Predictions of a model fitted to DFT for materials that may not exist (not calculations).

CaAu₂Al intermetallic in Pnma, no. 62, (101)-oriented surface
functional: ML-r2SCAN meta-GGA
surface energy: 0.9 J/m²

barium palladium germanide (Ba₂Pd₂Ge) in P3̄m1, no. 164, (101̄1)-oriented surface
functional: ML-GGA-PBEsol
surface energy: 0.5 J/m²

aluminum selenide (Al₂Se₃) in Pna2₁, no. 33, (110)-oriented surface
functional: ML-r2SCAN meta-GGA
surface energy: 0.4 J/m²

potassium tungsten oxide (KWO₃) in Pm3̄m, no. 221, (211)-oriented surface
functional: ML-r2SCAN meta-GGA
surface energy: 1.2 J/m²